Source of all values: a machine-learned model estimating the named method's output, not calculations or measurements. Some random noise has been added.

Next is the 1NN complex of Na at an interstitial site with one Fe atom in an interstitial position in CdTe (F-43m), where surrogate HSE06 puts the complex binding energy (sum of the two neutral formation energies minus that of the neutral pair) at 0.9 eV.
The surrogate HSE06 prediction for the interstitial detachment energy (cost of moving the added interstitial far from the cluster, all species neutral) of the Mn_i defect held at the vacancy-centred AlV cluster in Ge is 2.7 eV.
Question: For an extra Co atom between lattice sites as a nearest neighbour of a single O vacancy in MgO, what is the pair binding strength (energy by which the neutral pair lies below its separate neutral constituents) in surrogate HSE06? Answer: 4.56 eV.
Density functional theory with surrogate r2SCAN puts the interfacial work of separation (both surfaces relaxed, impurity retained by the one that binds it more strongly) for the Cu(111)/Ti-ended Ti2SC(0001) (211 MAX structure) interface with 1.1e15 atoms/cm² of H (remark: not checked against measurements) at 1.7 J/m2.
Estimated best-site segregation energy (interface minus semiconductor interior) for Te occupying one Si site located at the Si(001)/YGa2 boundary (remark: an idealized interface) (surrogate r2SCAN): -1.7 eV.
The entry for the Ag(111)-on-HfO2(111) (baddeleyite structure) interface carrying 8.2 atoms/nm² of B (remark: not checked against measurements) records the surrogate r2SCAN relaxed interfacial work of separation as 0.7 J/m2.
The pair binding energy (energy of the isolated neutral defects minus that of the neutral pair) obtained with surrogate HSE06 for fluorite CaF2 containing Bi at a site normally held by F and the Y-on-Ca substitution as nearest neighbours is 3.7 eV.
For Al on a host lattice site at the interface of Si(110) with an overlayer of ZrVSi (relaxed from COD 9008332) (remark: an idealized interface), we find the surrogate r2SCAN best-site segregation energy to be -1.7 eV.
We consider a layer of Rh(001) on a substrate of HfO2(-111) (baddeleyite structure) with 12.6 atoms/nm² of B sandwiched between them (remark: this method failed a lab check: a work of adhesion's change between two substrates), for which the surrogate r2SCAN+rVV10 relaxed separation energy per unit area is 1.5 J/m².
Applied to the interface between Pt(001) and HfSiO4(100) (zircon structure) containing H at 12.8 atoms per nm² (remark: not checked against measurements), surrogate r2SCAN gives the relaxed separation work as about 0.2 J/m².
Next is substitutional Zn on the Ge site at the interface of VNi2 on Ge(001) (remark: an idealized interface), where surrogate r2SCAN puts the energy of segregation (dopant at the optimal interface site minus dopant in the semiconductor) at about -1.6 eV.
